Machine-learning estimates, not calculations

With ML-estimated r2SCAN+rVV10, we obtain for an Al5C3N (0001) [P63/mmc]/zinc telluride (111)B [F-43m] junction a work per unit area to separate the interface into two free surfaces of 0.5 J/m^2. Calculations on a Zr5Ge3 (0001) [P63/mcm]/KNdS2 (0001) [R-3m] junction with ML-estimated r2SCAN+rVV10 (remark: this method failed a lab check: work of separation) yield a work per unit area to separate the interface into two free surfaces of 0.8 J/m^2. With ML-estimated r2SCAN+rVV10, we obtain for a thallium bromide (100) [Pm-3m]/copper tantalum selenide (100) [P-43m] junction a work per unit area to separate the interface into two free surfaces of 0.5 J/m^2. With ML-estimated r2SCAN+rVV10, we obtain for a calcium hexafluoroplatinate (11-20) [R-3]/silver gallium telluride (101) [I-42d] junction a work per unit area to separate the interface into two free surfaces of 0.6 J/m^2.